These calculated values have been blurred a little, so none is exact

With approximate HSE06, we obtain for one C atom in place of a host O atom paired with the Ti-on-Hf substitution at nearest-neighbour distance in Hf0.5Zr0.5O2 in hafnia's polar orthorhombic form, with Hf and Zr in alternate (001) planes (remark: the host may rearrange around C_O–Ti_Hf(+4); the host may rearrange around C_O(+4)) a complex binding energy, C_O(+4) + Ti_Hf(0) → C_O–Ti_Hf(+4) of 1.23 eV. With approximate HSE06, we obtain for C on the O site paired with an extra, interstitial Li atom in alpha-quartz SiO2 [P3221] a E_B (neutral) of 4.38 eV. Calculations on a single Zn atom replacing Ga with one Fe atom in place of a host Ga atom as its nearest neighbour in beta-Ga2O3 with approximate HSE06 yield a binding energy when E_F lies at the conduction band's bottom of -0.77 eV. With approximate HSE06, we obtain for Bi on Ge's site next to interstitial O in α-Ge (remark: the host may rearrange around Bi_Ge–O_i(-1)) a fixed-charge binding energy (q = -1) of 0.13 eV. With approximate HSE06, we obtain for substitutional Mg on the Ga sublattice next to interstitial H in wurtzite GaN a neutral binding energy of 4.26 eV. With approximate HSE06, we obtain for the nearest-neighbour pair of Hf substituting for Al and S occupying one N site in wurtzite AlN [P63mc] a charge-conserving binding energy for Hf_Al(0) + S_N(0) → Hf_Al–S_N(0) of 0.72 eV. With approximate HSE06, we obtain for the Ge_Si-Sc_Si pair in 4H-SiC [P63mc] a binding energy (Fermi level at the valence band's top) of 0.16 eV. Calculations on a H interstitial beside substitutional Zn on the Ga sublattice in In0.5Ga0.5As, with In and Ga in alternate (001) planes (the real alloy is mostly random) with approximate HSE06 yield a binding energy when E_F lies at the conduction band's bottom of 0.57 eV. With approximate HSE06, we obtain for the 1NN complex of the N_O substitutional defect with a single Mg vacancy in MgO [Fm-3m] (remark: N_O–v_Mg(+3) can rearrange into a lower defect; N_O–v_Mg can rearrange into a lower defect) a complex binding energy, N_O(+3) + v_Mg(0) → N_O–v_Mg(+3) of 5.39 eV. Calculations on a nearest-neighbor pair of tellurium substituting for phosphorus and tellurium on the phosphorus site in zinc-blende GaP with approximate HSE06 (remark: the host may rearrange around Te_P–Te_P(0)) yield a binding energy for E_F pinned at the conduction band's bottom of 0.07 eV. Calculations on In in place of one Si atom beside As substituting for Si in diamond cubic Si [Fd-3m] with approximate HSE06 yield a binding energy (positive if they attract) (between neutral defects) of 1.74 eV. Calculations on the nearest-neighbour pair of the O_i defect and a single H interstitial in corundum (Al2O3) with approximate HSE06 yield a binding energy of the pair in charge state +1 of 0.54 eV. With approximate HSE06, we obtain for a complex of a Nb_Hf substitution and an O_i interstitial in baddeleyite-type HfO2 an energy gain upon Nb_Hf(+1) + O_i(+1) → Nb_Hf–O_i(+2) of -0.63 eV. Calculations on P at a site normally held by Si paired with Y on the Zr sublattice at nearest-neighbour distance in zircon, ZrSiO4 with approximate HSE06 yield a complex binding energy with E_F at the valence band's top of 0.17 eV. With approximate HSE06, we obtain for a complex of substitutional boron on the silicon sublattice and fluorine replacing an oxygen atom in sinoite (Si2N2O) an equilibrium binding energy at mid-gap of 2.71 eV. With approximate HSE06, we obtain for a Ti_Hf substitution next to an extra, interstitial H atom in zircon-type HfSiO4 a binding energy for all-neutral constituents of 2.55 eV. With approximate HSE06, we obtain for a complex of an Y_Ge substitution and an O vacancy in quartz-type GeO2 (remark: Y_Ge can rearrange into a lower defect) a binding energy (positive if they attract) (between neutral defects) of 2.18 eV. With approximate HSE06, we obtain for the O_F substitutional defect and the O_F substitutional defect on neighbouring sites in CaF2 [Fm-3m] a complex binding energy for total charge -2 of -0.54 eV.